| compound | space group | case | functional | work function φ [eV] |
|---|---|---|---|---|
| PaTaC2 | R-3m | (10-14) surface | ML-r2SCAN | 2.72 |